Calculated results with some random noise added

approximate HSE06 predicts that a complex of substitutional Al on the Hf sublattice and substitutional N on the O sublattice in m-HfO2 has an association energy for Al_Hf(-1) + N_O(+4) → Al_Hf–N_O(+3) of 3.2 eV.
approximate HSE06 gives a complex of Nb replacing a Zr atom and Y at a Zr site in baddeleyite (ZrO2) a complex binding energy for total charge -2 of 0.11 eV.
approximate HSE06 predicts that Mg replacing a Si atom next to a H atom at an interstitial site in 4H-SiC has an energy of the +1/0 transition above the valence band top of 0.06 eV.
approximate HSE06 gives one Ga atom in place of a host Si atom with Mg on the Si sublattice as its nearest neighbour in α-quartz SiO2 in P3221 (remark: the host may rearrange around Mg_Si(0)) a binding energy (positive if they attract) (between neutral defects) of 2.32 eV.
approximate HSE06 predicts that B on Ga's site next to C on Ga's site in wurtzite GaN in P63mc has a ε(+2/+1) above the valence band maximum of 0.49 eV.
approximate HSE06 gives In on Si's site next to Te on Si's site in c-Si an energy of the +1/0 transition above the valence band top of 0.78 eV.
approximate HSE06 predicts that the In_Ga substitutional defect as a nearest neighbour of the Ca_Ga substitutional defect in β-Ga2O3 has a stabilization energy of the pair in Ca_Ga(0) + In_Ga(0) → Ca_Ga–In_Ga(0) of -0.27 eV.
approximate r2SCAN predicts that As substituting N and migrating via a N vacancy in WC-type TaN has a migration barrier (within the (0 0 1) plane) of 5.52 eV.
approximate HSE06 predicts that a nearest-neighbor pair of substitutional nitrogen on the oxygen sublattice and a N_O substitution in quartz-type GeO2 has a ε(0/-2) above the valence band maximum of 4.52 eV.
approximate HSE06 predicts that the S_O-Sn_Zn pair in wurtzite ZnO in P63mc has a (+2/0) level measured from the valence band maximum of 2.84 eV.
approximate r2SCAN gives Ge on interstitial sites in the 0 charge state in Al2O3 (corundum) a migration enthalpy (within the (0 0 1) plane) of 1.61 eV.
approximate HSE06 predicts that a nearest-neighbor pair of Y on the Hf site and a La atom occupying a Hf site in Hf0.5Zr0.5O2 in hafnia's polar orthorhombic form, with Hf and Zr in alternate (001) planes (remark: the host may rearrange around La_Hf–Y_Hf(+1)) has a +1/0 level below the conduction band minimum of 5.48 eV.
approximate HSE06 gives the nearest-neighbour pair of one H atom in an interstitial position and a single B vacancy in BN in F-43m a transition level for 0/-1 relative to the VBM of 1.97 eV.
approximate r2SCAN gives Si_Al bound to a nearest-neighbour Al vacancy [-2] in wurtzite AlN a migration barrier (within the (0 0 1) plane) of 2.81 eV.